Estimates for ideal, clean interfaces

surrogate r2SCAN+rVV10 run on boron arsenide (110) (F-43m) covered by NbIr(110) (P4/mmm) (remark: this method failed a lab check: work of separation) finished: W_sep = 3.29 J/m2
surrogate r2SCAN+rVV10 run on R-3m Ba3Nb2O8(01-12) on Pnma SrCO3(001) finished: W_sep = 0.88 J/m2
surrogate r2SCAN+rVV10 run on zirconium dodecaboride (110) (Fm-3m) covered by gold(100) (Fm-3m) finished: W_sep = 2.95 J/m2
surrogate r2SCAN+rVV10 run on potassium azide (001) (I4/mcm) covered by germanium monosulfide (100) (Pnma) finished: W_sep = 0.21 J/m2
surrogate r2SCAN+rVV10 run on BaNbO3(100) (Pm-3m) covered by Hf2Ge(211) (I4/mcm) finished: W_sep = 2.05 J/m2
surrogate r2SCAN+rVV10 run on Sm2O2Te(103) (I4/mmm) covered by Hf2Ge(101) (I4/mcm) (remark: this method failed a lab check: work of separation) finished: W_sep = 1.57 J/m2
surrogate r2SCAN+rVV10 run on gold(100) (Fm-3m) covered by tantalum triselenide (001) (P2_1/m) finished: W_sep = 1.05 J/m2
surrogate r2SCAN+rVV10 run on Al5C3N(0001) (P6_3/mmc) covered by PtCoO2(0001) (R-3m) (remark: this method failed a lab check: work of separation) finished: W_sep = 3.82 J/m2
surrogate r2SCAN+rVV10 run on film of beryllium(0001) on polar orthorhombic hafnia-structured hafnium oxide (210) (remark: this method failed a lab check: a work of adhesion's change between two substrates) finished: W_sep = 1.2 J/m2
surrogate r2SCAN+rVV10 run on K2Pt(110) (Fm-3m) covered by lithium triborate (100) (Pna2_1) finished: W_sep = 1.08 J/m2
surrogate r2SCAN+rVV10 run on calcium selenide (100) (Fm-3m) covered by LaCuO3(01-12) (R-3c) (remark: this method failed a lab check: work of separation) finished: W_sep = 1 J/m2
surrogate r2SCAN+rVV10 run on ruthenium diboride (001) (Pmmn) covered by molybdenum diboride (10-11) (R-3m) finished: W_sep = 4.31 J/m2